ML estimates for known or invented materials (not first-principles results):

Compound; Symmetry; System; Method; Remark; Result
Ra3Ru2O7(001) surface; Ccce, orthorhombic; -; ML-r2SCAN; -; work function φ 3.01 eV
β-In0.25Ga1.75O3/β-Al1.5In0.5O3 interface on β-Al0.75Ga1.25O3(001); -; -; an ML model of a dielectric-dependent hybrid with spin–orbit coupling; this method failed a lab check; valence band offset (β-In0.25Ga1.75O3 relative to β-Al1.5In0.5O3) 0.25 eV
InP/In0.3125Al0.6875As0.25P0.75 interface on GaAs(001); -; -; ML-HSE06 with spin–orbit coupling; this method failed a lab check; valence band offset (InP relative to In0.3125Al0.6875As0.25P0.75) 0.37 eV
Rb6Mg6PtI4Br18; C2/m, monoclinic; -; ML-r2SCAN+rVV10; -; hole effective mass mp* 2.29 m₀
gallium-silicon-tellurium-selenium glass (15 at.% Ga, 26 at.% Si, 47 at.% Te and 12 at.% Se); -; -; an ML model of a learned potential; -; specific mass 4.29 g cm⁻³
Hf5ZrN6(0001) surface; P63/mmc, hexagonal; -; ML-RPBE; -; adsorption energy of atomic nitrogen at the GGA-RPBE level -1.41 eV
amorphous W76La15Ag9 oxide; -; -; ML-r2SCAN with HSE06's shift; "a learned potential made the glass; this method failed a lab check"; predicted Tauc optical gap 4.07 eV
ordered LiGa0.5Al0.5Te2; I-4, tetragonal; Al vacancy defect, in the growth that favours it most; ML-r2SCAN+rVV10 with HSE06 band edges; further charges may be stable; defect formation energy with EF halfway between the VBM and CBM 1.84 eV
Fm-3m KCl(110) on Fm-3m KF(100); -; -; ML-r2SCAN+rVV10 with HSE06 band edges; -; valence band offset (KCl relative to KF) 1.35 eV
SiPdO4; Pbam, orthorhombic; -; ML-HSE06; -; high-frequency dielectric constant 5.66
amorphous Sb73Ta19Y8 oxide; -; -; an ML model of a learned potential; -; specific mass 5.00 g cm⁻³
RuO2(110) on NiGe(101); -; -; ML-r2SCAN+rVV10; this method failed a lab check; work of separation 2.05 J m-2
lead in platinum at 550 K; -; -; ML-r2SCAN; -; Gibbs energy of GB segregation -0.59 eV
InErTe3; R3m, rhombohedral; -; ML-HSEsol; -; static dielectric constant κ 12.8
Bi(BrO3)(SeO3); P21/c; -; ML-r2SCAN+rVV10; -; shear elastic modulus 21.8 GPa
C3H3O2N4I(100) surface; P-1, triclinic; from the bulk band edges; ML-r2SCAN; -; E_vac − E_VBM 6.23 eV